Learned estimates of DFT results for possibly hypothetical materials.

| compound | symmetry | system | method | remark | result |
|---|---|---|---|---|---|
| two-layer LiAuI4 | - | - | ML-r2SCAN+rVV10 | this method failed a lab check | separation work 0.247 J/m^2 |
| amorphous Co54Hf46 oxynitride with 43% N | - | - | ML-r²SCAN | a learned potential made the glass | static dielectric constant ε0 20.9 |
| AgAu6Sn2 | C2/m | - | ML-r²SCAN | - | shear modulus μ 15.2 GPa |
| Im-3m Ta(110) on Fdd2 Ba3P4(100) | - | - | ML-r2SCAN+rVV10 with HSE06 band edges | this method failed a lab check | electron barrier height 0.41 eV |
| Y12HfZn3S10O | P3m1 | - | ML-DFT-LDA | - | bulk elastic modulus 101 GPa |
| tetragonal Ba3TiS5(001)/orthorhombic Te2SO7(010) stack | - | - | ML-r2SCAN+rVV10 with HSE06 band edges | - | Ev(Ba3TiS5) - Ev(Te2SO7) 3.43 eV |
| orthorhombic CdPt2Ca2 | Immm, orthorhombic | (011) slab | ML-r²SCAN | - | surface energy γ 0.95 J/m^2 |
| SiGe(001) contacted by yttrium monotelluride | - | - | ML-r²SCAN | - | interfacial energy σ 0.25 J/m^2 |
| BiCuF4 | P4122 | (100) surface | ML-r²SCAN | - | surface energy γ 0.30 J/m^2 |
| amorphous Y2O3/Al2O3-doped SiO2 (7.8 mol% Y2O3 and 3.9 mol% Al2O3) | - | - | ML-r2SCAN+rVV10 | a learned potential made the glass | elastic modulus (E) 71 GPa |
| Ag5(BF4)2F4 | P-1 | (110) surface | ML-r²SCAN | - | surface energy γ 0.21 J/m^2 |
| indium phosphide (001) contacted by Ti2Cu3 | - | - | ML-r2SCAN with HSE06 band edges | this method failed a lab check | electron barrier height 0.27 eV |